Surrogate-model predictions

TiB2 (0001)/ZrGe (110) by estimated r2SCAN+rVV10 -> W_sep 3.46 J m⁻²